1. BiBr3 (space group P63/m): ML-HSE06 hybrid DFT optical permittivity ε_opt 5.10
2. Cu2ZnSiTe3S (space group C2/m): ML-r2SCAN meta-GGA optical permittivity ε_opt 10.1
3. TlGe2PH4Cl6 (space group P21): ML-r²SCAN and r²SCAN+rVV10 optical permittivity ε_opt 3.56
4. La(SeO3)F (space group P21/c): ML-r²SCAN and HSE06 optical permittivity ε_opt 3.29
5. Dy2Ti3Bi2O12 (space group P31m): ML-r2SCAN meta-GGA optical permittivity ε_opt 5.65
6. PbCd2S3 (space group P21/c): ML-r2SCAN meta-GGA electronic contribution to the dielectric constant from r2SCAN 8.02
7. TlGaBr4 (space group P-42c): ML-HSE06 hybrid DFT optical permittivity ε_opt 3.54
8. CaMn3Ti4O12 (space group Im-3): ML-HSE06 hybrid DFT optical permittivity ε_opt 5.79
9. K3Rb3MgTe2Se2 (space group P21/c): ML-HSE06 hybrid DFT optical permittivity ε_opt 3.53
10. Sr2PbZrO6 (space group R-3): ML-r2SCAN meta-GGA electronic contribution to the dielectric constant from r2SCAN 4.49
11. Ba3MgIrO6 (space group R-3c): ML-PBEsol+U optical permittivity ε_opt 5.82
12. Ba2PuHfO6 (space group C2/m): ML-HSE06 hybrid DFT optical permittivity ε_opt 4.19
13. ZnRhB4C16N16 (space group C2/m): ML-HSE06 hybrid DFT optical permittivity ε_opt 2.58
14. WTi2O6 (space group C2/c): ML-HSE06 hybrid DFT optical permittivity ε_opt 7.73
15. Al2Cd2Po2SbP (space group Cm): ML-r2SCAN meta-GGA electronic contribution to the dielectric constant from r2SCAN 10.7
16. SrCrF5 (space group P212121): ML-r²SCAN+U and HSE06 optical permittivity ε_opt 2.25
17. Na7Sn10As7H7O32F11 (space group Pnma): ML-HSE06 hybrid DFT optical permittivity ε_opt 2.90
18. Fe2Zr2SnGeSiO13 (space group P3): ML-r2SCAN meta-GGA optical permittivity ε_opt 4.68
19. Ba2TiTa2O6(GdO3)2 (space group R-3): ML-r²SCANh optical permittivity ε_opt 4.21
20. AlGaFeF8 (space group R3m): ML-HSE06 hybrid DFT optical permittivity ε_opt 2.03
21. Ni3(BO3)2 (space group Pnnm): ML-r²SCAN+U and HSE06 optical permittivity ε_opt 3.56
22. Fr2Cs2Mg3Zn3O8 (space group Fdd2): ML-r2SCAN meta-GGA optical permittivity ε_opt 3.48
23. C13H9BrF5N (space group Pc): ML-r²SCAN and r²SCAN+rVV10 optical permittivity ε_opt 2.62
24. Tl2PaBr6 (space group P21/c): ML-r2SCAN meta-GGA optical permittivity ε_opt 3.83